Estimated by a model fitted to DFT

Formula & Functional & Work of separation [J/m²] \\
\hline
Sn (110)/Cr$_5$B$_3$ (101) junction & surrogate r2SCAN+rVV10 & 2.91 \\
P6/mmm YCu5(10-10) on R-3c Ni3C(11-23) & surrogate r2SCAN+rVV10 & 3.79 \\
InI (010)/CaO (100) junction & surrogate r2SCAN+rVV10 & 0.43 \\
KErS$_2$ (0001)/MgTe$_2$O$_5$ (010) junction & surrogate r2SCAN+rVV10 & 0.43 \\